# Surrogate-model predictions for known or invented materials (not first-principles results)

With ML-r2SCAN+rVV10, we obtain for bilayer Ga₃Nb₂Se₂ (remark: this method failed a lab check) a work of separation of 0.40 J/m².
Calculations on the hexagonal SnRhHf (0001) surface (P6̄2c, No. 190) with ML-r2SCAN meta-GGA yield a work function of 4.0 eV.
Calculations on tetragonal Rh₃Pd₄ScY₃ (P4/m, No. 83) with ML-r2SCAN meta-GGA yield a bulk modulus of 134 GPa.
With ML-r2SCAN meta-GGA, we obtain for the crystalline Ir₃Sc/a-HfSiO₄ interface, interfacial oxygen 2 nm⁻² (remark: a learned potential made the glass; this method failed a lab check) an effective work function of 4.8 eV.
Calculations on zirconium silicon telluride/1L-ZrS₂ with ML-r2SCAN+rVV10 yield a unrelaxed work of separation of 0.3 J/m².
Calculations on Zn-doped Ta at 750 K with ML-r2SCAN meta-GGA yield a free energy of segregation to grain boundaries of -0.8 eV.
With ML-r2SCAN meta-GGA, we obtain for a-Ti₇₄Ta₁₂W₁₁Mo₃ (remark: a learned potential made the glass) a density of 7.8 g/cm³.
Calculations on Pm-3m TaIr3(100) on Pnnm In4Te3(010) with ML-r2SCAN+rVV10 with HSE06 band edges (remark: this method failed a lab check) yield an electron barrier of 0.2 eV.
With ML-HSE06 + SOC, we obtain for the interface of Al₀.₈₇₅Ga₀.₁₂₅P₀.₈₁₂₅Sb₀.₁₈₇₅ with InAlP (In content 31.25%), strained to AlAs₀.₄₃₇₅P₀.₅₆₂₅ (001) (remark: this method failed a lab check) an electron barrier from the first layer into the second of 0.1 eV.
Calculations on Re3TeW4O16 (Cmmm) with ML-r2SCAN+U yield a predicted band gap of 0.0 eV.
Calculations on Ir4BiAs2 (P63/mmc) with ML-r2SCAN meta-GGA yield a shear modulus of 62 GPa.
With an ML model of a learned potential, we obtain for non-crystalline Ga₁₀Si₁₇As₁₁Se₆₂ a density of 3.7 g/cm³.
Calculations on bilayer NbCoTe₄ with ML-r2SCAN+rVV10 (remark: this method failed a lab check) yield a work of separation of 0.36 J/m².
With ML-r2SCAN meta-GGA, we obtain for monoclinic Ge₂As₂S₇ (P2₁, No. 4) a mean lattice thermal conductivity with one isotope of each element at 300 K by the Boltzmann equation in r2SCAN of 1.2 W/(m K).
With ML-r2SCAN meta-GGA, we obtain for the hexagonal Bi₂Pt₃La (303̄1) surface (P6/mmm, No. 191) a work function of 3.8 eV.
Calculations on the titanium trisulfide (001)/rhombohedral gallium(III) selenide (0001) heterointerface, lattice match 4 with ML-r2SCAN+rVV10 with HSE06 band edges yield a valence offset (film less substrate) of 0.1 eV.